Estimates, from a fitted model

compound | ML-estimated thermal conductivity λ [W/(cm K)]
V4YCa3O12, 0.0247
Ce3Sb5O12 (I-43m, #217), 0.0181
Fe1.77Cr0.23O3, 0.078
LiBaAs (P4/nmm, #129), 0.0197
LiP2O4 (Fd-3m, #227), 0.0297
Ca1.21Bi0.18F1.79, 0.0214
Sc2Ge2Te7, 0.0104
Sb2SO6 (P-1), 0.0217
SnMgP2, 0.078
Mo9K2Cl11, 0.0131
Fe3CdP2O9, 0.0230
Sr2NiGa0.1Co0.9S4, 0.0126
Si2Ru0.7Co0.3, 0.124
AlTaS4, 0.0265
Yb5S6 (P-31c, #163), 0.0263
PtCaSr3O6, 0.0192
CdSbW (F-43m, #216), 0.056
Cd0.8Sr0.2F2, 0.0154
Rh2AlLiO5, 0.066
RuPtF6, 0.0286
CdSiTe2, 0.0153
CuS3F, 0.0162
Sb3Se6Co, 0.0103
Cd2As2.7P0.3I, 0.0081